Estimated by a model fitted to DFT

wurtzite GaN (P63mc), Na on Ga's site next to Y on Ga's site by surrogate HSE (remark: shallow levels aren't counted) → (−/2−) level's depth below the conduction band minimum 2.05 eV
zinc-blende GaAs, nearest-neighbor W_Ga–Feᵢ pair by estimated HSE (remark: shallow levels aren't counted) → (2+/+) level relative to the valence band maximum 0.42 eV
HfZrO4 (Pc), Lu on Hf's site next to Zn on Zr's site, an ordered alloy by ML-predicted HSE → E_bind (neutral defects, energy cost of separating the pair) 0.84 eV
θ-Al₂O₃ (C2/m), Fᵢ migration, 1+ charge state by surrogate r²SCAN → migration barrier 1.29 eV
4H-SiC, nearest-neighbor F_C–Clᵢ pair by ML-HSE → E_bind ((F_C-Clᵢ) (q = -1) from F_C (q = 0) + Clᵢ (q = -1), energy cost of separating the pair) 2.75 eV
ferroelectric orthorhombic HfO₂, nearest-neighbor Ba_Hf–Y_Hf pair by estimated HSE → E_bind (Fermi level at the host's own trapped hole's level, energy cost of separating the pair) 0.15 eV
rock-salt MgO (Fm3̄m), Naᵢ migration, 1+ charge state by ML-estimated HSE → migration barrier 1.27 eV
diamond cubic Si (Fd-3m), Pd on Si's site next to interstitial Mn by estimated HSE → E_bind (neutral defects, energy cost of separating the pair) 1.56 eV
C (Fd-3m), In on C's site next to interstitial Cl by estimated HSE (remark: shallow levels aren't counted) → (2+/+) level relative to the valence band maximum 0.05 eV
CuAu-type GaInAs₂, nearest-neighbor F_As–Zr_In pair, an ordered alloy by ML-HSE (remark: shallow levels aren't counted) → (+/−) level relative to the valence band maximum 0.6 eV
α-quartz SiO2 (P3221), Sn on Si's site next to interstitial Fe by ML-estimated HSE → E_bind ((Sn_Si-Feᵢ) (q = 0) from Sn_Si (q = 0) + Feᵢ (q = 0), energy cost of separating the pair) 0.99 eV
baddeleyite (ZrO₂), nearest-neighbor Cl_O–Re_Zr pair by ML-HSE → E_bind ((Cl_O-Re_Zr) (q = +1) from Cl_O (q = +1) + Re_Zr (q = 0), energy cost of separating the pair) 0.4 eV
zinc-blende AlAs (F4̄3m), V_Al-mediated Re_Al diffusion, 4- charge state by ML-HSE → migration barrier 2.17 eV
2H-WSe₂, nearest-neighbor Mg_W–Nb_W pair by estimated HSE (remark: shallow levels aren't counted) → (−/2−) level relative to the valence band maximum 0.88 eV
zinc-blende GaSb (F-43m), Ca on Ga's site next to F on Sb's site by ML-predicted HSE → E_bind (p-type limit, E_F = E_v, energy cost of separating the pair) 1.6 eV
cubic In₂O₃, nearest-neighbor Al_In–S_O pair by ML-HSE (remark: shallow levels aren't counted) → (4+/2+) level relative to the valence band maximum 1.01 eV
ceria (CeO2) (Fm-3m), C on O's site next to Ca on Ce's site by ML-predicted HSE → E_bind ((C_O-Ca_Ce) (q = -2) from C_O (q = 0) + Ca_Ce (q = -2), energy cost of separating the pair) 0.41 eV
beta-Si₃N₄ (P6₃/m), nearest-neighbor Ag_Si–Hᵢ pair by surrogate HSE → E_bind ((Ag_Si-Hᵢ) (q = 0) from Ag_Si (q = -1) + Hᵢ (q = +1), energy cost of separating the pair) 1.59 eV
diamond-cubic Ge (Fd-3m), P on Ge's site next to Te on Ge's site by surrogate HSE → E_bind (neutral defects, energy cost of separating the pair) 0.33 eV
beta-Ga2O3 (C2/m), Sb on Ga's site next to Ti on Ga's site by ML-estimated HSE → E_bind (neutral defects, energy cost of separating the pair) 0.02 eV
zinc-blende GaP (F4̄3m), Nᵢ migration, 2- charge state by ML-estimated HSE → migration barrier 1.41 eV
bixbyite Y₂O₃ (Ia3̄), V_Y-mediated Na_Y diffusion, 5- charge state by ML-estimated HSE → migration barrier 2.28 eV
wurtzite AlN (P63mc), Mo on Al's site next to a vacancy of Al by surrogate HSE → E_bind (neutral defects, energy cost of separating the pair) 3.89 eV
Cu₂O (Pn3̄m), nearest-neighbor Ca_Cu–Cᵢ pair by ML-HSE (remark: shallow levels aren't counted) → (+/0) level relative to the valence band maximum 0.79 eV